Approximate values: calculated results with some random noise added.

The approximate r2SCAN+rVV10 with HSE06 band edges prediction for the electron barrier from the lower sheet into the upper of the 2D heterostructure PbFI/BiClTe is about 0.34 eV.
Within the approximate HSE06 hybrid DFT approximation, the transition level below conduction band (0/-1) for Al on Ga's site next to Be on Ga's site in wurtzite GaN (P63mc) takes the value about 3.5 eV.
For reference, the approximate HSE06 with spin–orbit coupling hole barrier from the first layer into the second for In0.25Ga0.75As0.0625Sb0.9375/GaSb on AlSb(001) is about 0.18 eV.
Modelling the MgRh2O4(110)/CrSi2(10-10) heterojunction with approximate r2SCAN+rVV10 with HSE06 band edges, one finds that the valence offset (film less substrate) is about -1.97 eV.
